Machine-learning estimates for known or invented materials (not simulated directly):

## Bi₂FeO₃(SO₄) (space group Pbcm, no. 57), (111)-oriented surface, from the bulk band edges
ML-HSE results
ionization energy: 5.1 eV

## In₂Ti₂O₇ (space group Cmc2₁, no. 36), (010)-oriented surface, from the bulk band edges
ML-HSE results
ionization energy: 8.2 eV

## LaLu₃ZnO₆ (space group P1, no. 1), (011)-oriented surface, from the bulk band edges
ML-r2SCAN+U results
ionization energy: 3.4 eV

## RaAl(BO₃)F₂ (space group P6̄2c, no. 190), (101̄0)-oriented surface, from the bulk band edges
ML-HSE results
ionization energy: 7.5 eV

## KAgS (space group Pnma), (100) surface, from the bulk band edges
ML-HSE results
ionization energy: 4.2 eV

## CuCdAlTe₃ (space group Cm, no. 8), (010)-oriented surface, from the bulk band edges
ML-HSE results
ionization energy: 5.1 eV

## SrTi2O5 (space group Pnma), (100) surface, from the bulk band edges
ML-HSE results
ionization energy: 6.2 eV

## Cu₂ZnGeSe₂La₂ (space group C2, no. 5), (001)-oriented surface, from the bulk band edges
ML-HSE results
ionization energy: 4.4 eV

## NaV₂Cu₂Ag₃Se₆S₂ (space group P1̄, no. 2), (100)-oriented surface, from the bulk band edges
ML-HSE results
ionization energy: 5.4 eV

## K2PbO2 (space group P-1), (02-1) surface, from the bulk band edges
ML-HSE results
ionization energy: 3.9 eV

## GdScS₃ (space group Pnma, no. 62), (210)-oriented surface, from the bulk band edges
ML-HSE results
ionization energy: 6.4 eV

## Cs₅SiBiAs₂ (space group Pnma, no. 62), (010)-oriented surface, from the bulk band edges
ML-r²SCAN results
ionization energy: 1.9 eV

## NaBr (space group Fm-3m), (111) surface, from the bulk band edges
ML-HSE results
ionization energy: 7.0 eV

## Mg₂Mn₆ZnO₉ (space group Pnma, no. 62), (001)-oriented surface, from the bulk band edges
ML-HSE results
ionization energy: 4.7 eV

## Sb3IrO7 (space group P21), (100) surface, from the bulk band edges
ML-HSE results
ionization energy: 5.0 eV

## Zn₃MgO₄ (space group P3̄m1, no. 164), (0001)-oriented surface, from the bulk band edges
ML-HSE results
ionization energy: 6.7 eV

## CsPdCl3 (space group Ibam), (011) surface, from the bulk band edges
ML-r2SCAN+rVV10 results
ionization energy: 6.2 eV

## LaLu₃O₆ (space group C2/c, no. 15), (110)-oriented surface, from the bulk band edges
ML-HSE results
ionization energy: 5.8 eV

## Er₂HfGa₂S₈ (space group R3m, no. 160), (112̄0)-oriented surface, from the bulk band edges
ML-r2SCAN+rVV10 results
remark: 4f levels left out
ionization energy: 6.2 eV

## NaV₂O₄ (space group Pmc2₁, no. 26), (010)-oriented surface, from the bulk band edges
ML-HSE results
ionization energy: 4.8 eV

## cubic antiperovskite Na₃OI, (211)-oriented surface, from the bulk band edges
ML-HSE results
ionization energy: 4.6 eV

## Mg₂Ta₂O₇ (space group Cmcm, no. 63), (001)-oriented surface, from the bulk band edges
ML-HSE results
ionization energy: 8.3 eV

## BeSiB₂S₆ (space group C2, no. 5), (041)-oriented surface, from the bulk band edges
ML-HSE results
ionization energy: 7.0 eV

## Na4Zr2Si3O12 (space group R-3c), (01-12) surface, from the bulk band edges
ML-HSE results
ionization energy: 7.1 eV